crystal & space group & case & theory & remark & result \\
\hline
orthorhombic AcLa2TaO7 & Cmcm & - & ML-HSE06 & - & estimated band gap 4.99 eV \\
orthorhombic Mo2RuSi & Immm & one silicon and one ruthenium atom with their lattice sites swapped, charge: 0 & ML-r2SCAN & - & total energy change on exchanging the positions of two nearby atoms 1.24 eV \\
hexagonal Hf & P63/mmc & dilute limit of Ge doping & ML-r2SCAN & - & solution enthalpy referenced to the pure solute element -0.63 eV \\
cubic PbS & Fm-3m & lead vacancy diffusion, ion charge: 2, path: the easiest & ML-r2SCAN+rVV10 on a learned potential's paths & - & migration barrier 1.70 eV \\
monoclinic BaSb2S4 & P21/c & (1 0 0) slab & ML-r2SCAN & - & surface energy σ 0.25 J/m^2 \\
orthorhombic Y6TiGe2O15 & Cmc21 & - & ML-r2SCANh & - & static k value 14.2 \\
Mn2Pd3 & I4/mmm & (001) surface & ML-RPBE & - & CO adsorption energy using the revised PBE functional of Hammer, Hansen and Nørskov -0.84 eV \\
monoclinic Li2Fe3NbO8 & Cm & neutral V_O center, at the O-rich extreme & ML-r2SCAN+rVV10 & - & ΔEf 3.81 eV \\
tetragonal Li3Ga3Te2S4 & I-42d & (1 1 2) slab & ML-r2SCAN & - & ionisation energy 5.87 eV \\
hexagonal Ba & P63/mmc & neutral V_Ba center, at the Ba-rich extreme & ML-r2SCAN & - & ΔEf 1.05 eV \\
a-Sc0.12Bi0.1Te0.58S0.2 & - & - & ML-r2SCAN with HSE06's shift & a learned potential made the glass; this method failed a lab check & estimated Tauc optical gap 0.83 eV \\
double-layer MgThBr6 & - & - & ML-r2SCAN+rVV10 & this method failed a lab check & energy per unit area required to separate the layers 0.279 J/m^2 \\
amorphous Sb34Se66 & - & - & an ML model of a learned potential & - & mass density (ρ) 5.18 g/cm3 \\
tetragonal TiTh2Sr & I-4 & (1 1 0) slab & an ML model of the study of adsorption in HSE06 (starting from r2SCAN's structures) & - & energy of hydrogen adsorption with the Heyd–Scuseria–Ernzerhof (HSE06) functional -0.86 eV \\
monoclinic Zn2Te3O8 & C2/c & N_O center & ML-r2SCAN with HSE06 band edges & further charges may be stable & transition level ε(-/0) measured from the VBM 1.43 eV \\
tetragonal Hf26Nb4Mo2C19N13 & P4/mmm & - & ML-r2SCAN & - & modulus of rigidity 190 GPa \\
hexagonal MgRh6Bi4 & P-6m2 & (0001) slab & ML-r2SCAN & - & surface energy σ 0.91 J/m^2 \\
cubic Sn & Fd-3m & dilute limit of Hf doping & ML-r2SCAN & - & solution enthalpy referenced to the pure solute element 2.01 eV \\
double-layer LuOBr & - & - & ML-r2SCAN+rVV10 & this method failed a lab check & energy per unit area required to separate the layers 0.272 J/m^2 \\
triclinic Cs3(P2O2F10)(PF6) & P-1 & - & ML-r2SCAN+rVV10 & - & modulus of rigidity 6.4 GPa \\
trigonal CuHS & P-31m & - & ML-r2SCAN+rVV10 & - & modulus of rigidity 14.4 GPa \\
monoclinic CaV2O6 & C2/m & Na_Ca center, under the most favorable growth conditions for the defect & ML-r2SCAN with HSE06 band edges & further charges may be stable & E_form (EF at midgap) 0.81 eV \\
orthorhombic BrI & Cmcm & - & ML-HSE06 & - & clamped-ion dielectric permittivity ε(∞) 6.07 \\
orthorhombic Rh5As4Te & Immm & (0 1 0) slab & ML-r2SCAN+rVV10 & - & work function φ 4.86 eV \\